1. SrAs₂O₆ in P6₃/mcm, at 300 kelvin: ML-r²SCAN thermal-conductivity-weighted median phonon lifetime 12.4 ps
2. CuTh₂(PO₄)₃ in C2/c, at 300 kelvin: ML-r²SCAN thermal-conductivity-weighted median phonon lifetime 7.2 ps
3. CuMgP4S12 in Cc, at 300 K: ML-r²SCAN thermal-conductivity-weighted median phonon lifetime 11.1 ps
4. Cs2CuNbS4 in Fddd, at 300 K: ML-r2SCAN+rVV10 thermal-conductivity-weighted median phonon lifetime 6.3 ps
5. Na₅Lu₄Si₄O₁₆F in I4̄, at 300 kelvin: ML-r²SCAN thermal-conductivity-weighted median phonon lifetime 6.2 ps
6. Na₂Ag₂ZrS₄ in C2/m, at 300 kelvin: ML-r²SCAN thermal-conductivity-weighted median phonon lifetime 2.48 ps
7. KNaO in Pnma, at 300 kelvin: ML-r2SCAN+rVV10 thermal-conductivity-weighted median phonon lifetime 1.98 ps
8. Mg₃ZnCd₄Te₈ in Imm2, at 300 kelvin: ML-r2SCAN+rVV10 thermal-conductivity-weighted median phonon lifetime 83 ps